barium in hexagonal close-packed cobalt at 800 K was studied in ML-r2SCAN meta-GGA, where its Gibbs free energy of grain boundary segregation equals -2.04 eV.
Fe solute in Ag at 650 K was studied in ML-r2SCAN meta-GGA, where its Gibbs free energy of grain boundary segregation equals -0.10 eV.
Within ML-r2SCAN meta-GGA, K solute in Ni at 600 K is found to have a Gibbs free energy of grain boundary segregation of -2.01 eV.
Rh in Pt at 400 K was studied in ML-r2SCAN meta-GGA, where its Gibbs free energy of grain boundary segregation equals 0.06 eV.
Bi solute in Pt at 450 K was studied in ML-r2SCAN meta-GGA, where its Gibbs free energy of grain boundary segregation equals -0.74 eV.
Within ML-r2SCAN meta-GGA, O solute in Pd at 400 K is found to have a Gibbs free energy of grain boundary segregation of -0.62 eV.
Sb solute in Pd at 700 K was studied in ML-r2SCAN meta-GGA, where its Gibbs free energy of grain boundary segregation equals -0.35 eV.
Hg solute in Al at 450 K was studied in ML-r2SCAN meta-GGA, where its Gibbs free energy of grain boundary segregation equals -0.45 eV.
Within ML-r2SCAN meta-GGA, Bi in W at 450 K is found to have a Gibbs free energy of grain boundary segregation of -2.32 eV.
Within ML-r2SCAN meta-GGA, Cd solute in Pt at 550 K is found to have a Gibbs free energy of grain boundary segregation of -0.21 eV.
Within ML-r2SCAN meta-GGA, Ga solute in Al at 900 K is found to have a Gibbs free energy of grain boundary segregation of -0.24 eV.
Within ML-r2SCAN meta-GGA, Fe solute in Al at 650 K is found to have a Gibbs free energy of grain boundary segregation of -0.35 eV.
Within ML-r2SCAN meta-GGA, Rh solute in Ru at 550 K is found to have a Gibbs free energy of grain boundary segregation of -0.19 eV.
Y solute in Co at 750 K was studied in ML-r2SCAN meta-GGA, where its Gibbs free energy of grain boundary segregation equals -1.49 eV.
Within ML-r2SCAN meta-GGA, Ca solute in Cu at 650 K is found to have a Gibbs free energy of grain boundary segregation of -1.36 eV.
Se solute in Ru at 650 K was studied in ML-r2SCAN meta-GGA, where its Gibbs free energy of grain boundary segregation equals -1.22 eV.